Surrogate-model predictions

[surrogate r2SCAN+rVV10] R3̄m NaHF₂(011̄2)/R3̄m KTbS₂(101̄4) stack: work of separation per unit area = 0.37 J/m2
[surrogate r2SCAN+rVV10] Fm3̄m LiBr(110)/P4̄3m Cu₃NbSe₄(110) stack: work of separation per unit area = 0.58 J/m2
[surrogate r2SCAN+rVV10] Pm-3m ScPd3(111) on Cmcm Y3Ge4(001): work of separation per unit area = 2.58 J/m2
[surrogate r2SCAN+rVV10] F4̄3m InP(110)/P6₃/mmc Li₃As(101̄1) stack: work of separation per unit area = 0.92 J/m2
[surrogate r2SCAN+rVV10] Fm3̄m Li₃Sb(111)/P2₁/m In₆S₇(001) stack: work of separation per unit area = 0.7 J/m2
[surrogate r2SCAN+rVV10] Cmmm Ta₅B₆(010)/Fm3̄m ThN(100) stack: work of separation per unit area = 3.1 J/m2
[surrogate r2SCAN+rVV10] Pm3̄m Cu₃Au(111)/P4/nmm CaHBr(001) stack (remark: this method failed a lab check: work of separation): work of separation per unit area = 0.33 J/m2
[surrogate r2SCAN+rVV10] P2₁/c Mg₃P₂O₈(011)/Fm3̄m K₂S(110) stack: work of separation per unit area = 0.52 J/m2